All values below are estimates from a machine-learned model of what the named method would give, not calculations or measurements. Some random noise has been added.

We consider a single B interstitial at the plane of contact between ScNiGa2 (relaxed from COD 1522446) and Si(001) (remark: an idealized interface), for which the estimated r2SCAN minimum segregation energy (interface minus semiconductor interior, at the most favourable site) is -3.6 eV.
When the Ir(111)/rutile-type OsO2(110) stack with B at 5.0 atoms per nm² between the layers (remark: this method has passed no lab check, and failed one on pairs that react) is treated with estimated r2SCAN+rVV10, the work of separation (relaxed, with the impurity staying on whichever surface gives the lower energy) is 3.1 J/m2.
For reference, the estimated HSE06 pair stabilization energy (energy saved by combining two neutral defects into a neutral complex) for an extra vanadium atom between lattice sites and one Nb atom in place of a host Si atom on neighbouring sites in silicon is 1.8 eV.
Using estimated HSE06, we find that the neutral complex binding energy for Cl on the N sublattice and an extra F atom between lattice sites in adjacent positions in the cubic BN lattice is 3.5 eV.
The estimated HSE06 result for the binding energy of Nb on the Si sublattice directly beside the Hf-on-Ge substitution in SiGe (F-43m) (remark: all defects neutral) is 2.3 eV.
In this work, the defect binding energy (pair and separate parts all uncharged, positive means bound) for the 1NN complex of an interstitial N atom with Sc on the Si sublattice in SiGe at the estimated HSE06 level is about 2.0 eV.
With estimated r2SCAN, the relaxed film-substrate work of separation for Cr(110) bonded to KCl(110) (rock salt structure) with H at an areal density of 4.5 nm^-2 in between (remark: not checked against measurements) is about 0.2 J/m².
For reference, the estimated HSE06 pairwise binding energy for Mn occupying one Si site and Zr on a host lattice site side by side in Si (Fd-3m) (remark: all defects neutral) is 1.5 eV.
In the estimated HSE06 description of Ge (Fd-3m) containing Cu substituting for Ge and an interstitial Mo atom as nearest neighbours, the binding energy (cost of moving the two defects far apart, all species neutral) is about 2.46 eV.
We report the estimated HSE06 pair binding energy (neutral charge states, negative if unbound) for interstitial Mn directly beside substitutional Be on the Si site in SiGe (F-43m) as 2.0 eV.
With exchange and correlation described by estimated HSE06, the interstitial binding energy (relative to the existing neutral cluster and a distant neutral interstitial, positive if bound) for the defect in silicon made by adding interstitial Na to a vacancy decorated with one Ga on adjacent substitutional sites is 2.37 eV.
The estimated HSE06 number for the defect-defect binding energy of the 1NN complex of Si substituting for Al with the Cr-on-Al substitution in wurtzite AlN (remark: all defects neutral) is about 0.58 eV.
For a vacancy decorated with one Bi and two B on adjacent substitutional sites in germanium, estimated HSE06 gives the total binding energy (energy released on assembling the neutral cluster from isolated neutral defects) as 2.09 eV.
With exchange and correlation described by estimated HSE06, the pair binding energy (energy of the isolated neutral defects minus that of the neutral pair) for the Zn_Si substitutional defect immediately neighbouring substitutional Re on the Si site in SiGe, ordered as zinc blende (the real alloy is random) is 0.6 eV.
For the film-substrate work of separation (including relaxation, with the impurity remaining on the surface where it is more stable) for the Mo(110)/Y2O3(110) (bixbyite structure) interface with N at 7.6 atoms per nm² (remark: not checked against measurements), the estimated r2SCAN value is 1.26 J/m2.
What does estimated HSE06 give for the pairing energy (isolated neutral defects minus neutral pair, positive if bound) of H at a site normally held by C next to Cu at an interstitial site in SiC (F-43m)? 3.27 eV.
